Estimates for ideal, clean interfaces

{"compound": "hexagonal NbSe₂(0001)/tetragonal Mo₂N(001)", "method": "ML-predicted r²SCAN+rVV10", "interfacial work of separation [J/m2]": 1.99}